Estimated by a model fitted to DFT

ZnO (space group P63mc), Mn migration by the interstitial mechanism, wurtzite, charge +3 | ML-estimated HSE06 | kinetic barrier to long-range diffusion 1.02 eV
bulk hexagonal BN, La substituting for B paired with one C atom in place of a host B atom at nearest-neighbour distance | estimated HSE06 | binding energy (Fermi level at mid-gap) 1.05 eV